These calculated values have been blurred a little, so none is exact

Within approximate HSE, the Zr_Al-V_N complex in w-AlN is found to have a (+2/+1) charge transition level above the VBM of 2.67 eV.
Vanadium migration by the interstitial mechanism in SiC (P63mc) (4H, charge +2, unpaired electrons: 3) was studied in approximate r²SCAN, where its barrier to migration along the (0 0 1) plane equals 2.9 eV.
Within approximate HSE, the Ca_Ga-Zn_Ga complex in wurtzite GaN (remark: the host may rearrange around Ca_Ga–Zn_Ga(+1)) is found to have a binding energy for Fermi energy at the valence band edge (positive if bound) of 1.19 eV.
Within approximate HSE, the C_B-V_N complex in BN (F4̄3m, No. 216) (remark: C_B–v_N can rearrange into a lower defect; at or just beyond a band edge in HSE06) is found to have a (+3/+2) charge transition level above the VBM of 0.04 eV.
Within approximate HSE, the In_Hf-Ti_Hf complex in monoclinic HfO₂ (P2₁/c, No. 14) (remark: the host may rearrange around In_Hf–Ti_Hf(+1); the host may rearrange around In_Hf(+1)) is found to have a binding energy for In_Hf⁺¹ + Ti_Hf⁰ -> (In_Hf-Ti_Hf)⁺¹ (positive if bound) of 0.21 eV.
Hf on Al's site next to Zn on Al's site in α-Al2O3 (R-3c) was studied in approximate HSE, where its binding energy for Hf_Al⁰ + Zn_Al⁻¹ -> (Hf_Al-Zn_Al)⁻¹ (positive if bound) equals 0.15 eV.
The Ge_Zr-Hf_Zr complex in m-ZrO₂ was studied in approximate HSE, where its (+1/0) charge transition level above the VBM equals 0.39 eV.
The Hf_Si-V_O complex in low quartz (SiO₂) was studied in approximate HSE (remark: Hf_Si–v_O(+2) may not be converged), where its binding energy for Fermi energy at the valence band edge (positive if bound) equals 1.68 eV.
The S_Si-Niᵢ complex in diamond cubic Si was studied in approximate HSE (remark: S_Si–Ni_i(-1) has rearranged away from the named sites), where its binding energy for Fermi energy at the conduction band edge (positive if bound) equals 0.75 eV.
The Cl_O-N_O complex in β-Ga₂O₃ (C2/m, No. 12) was studied in approximate HSE, where its (+2/+1) charge transition level below the CBM equals 2.64 eV.
Within approximate r²SCAN, interstitial Be diffusion in zinc-blende AlAs (F4̄3m, No. 216) (2+ charge state) is found to have a migration energy (E_m) for three-dimensional transport of 0.65 eV.
The Hᵢ-Oᵢ complex in hexagonal La₂O₃ (P3̄m1, No. 164) was studied in approximate HSE, where its binding energy for neutral defects (positive if bound) equals 3 eV.
The V_Zr-Hᵢ complex in zircon-type ZrSiO₄ was studied in approximate HSE (remark: the host may rearrange around v_Zr–H_i(0); the host may rearrange around v_Zr(0)), where its binding energy for neutral defects (positive if bound) equals 6.25 eV.
Within approximate HSE, Li on Zn's site next to a vacancy of Zn in InGaZnO4 (P2/m) (an ordered alloy) (remark: the host may rearrange around Li_Zn–v_Zn(0); the host may rearrange around v_Zn(0)) is found to have a binding energy for neutral defects (positive if bound) of 1 eV.
P on C's site next to S on C's site in C (Fd-3m) was studied in approximate HSE, where its binding energy for P_C⁰ + S_C⁻¹ + e⁻ -> (P_C-S_C)⁻² (positive if bound) equals 2.41 eV.